Calculated results with some random noise added

Q: What does approximate HSE06 give for Ti on Zr's site next to interstitial F in monoclinic ZrO2 in P21/c (remark: Ti_Zr–F_i(+1) can rearrange into a lower defect; Ti_Zr–F_i(+1) is lower with its parts further apart; the host may rearrange around Ti_Zr–F_i(+1); a lower state of Ti_Zr–F_i(+1) may be missing; the host may rearrange around Ti_Zr–F_i(0); Ti_Zr–F_i can rearrange into a lower defect)?
A: The +1/0 ionization level above the VBM is 0.14 eV.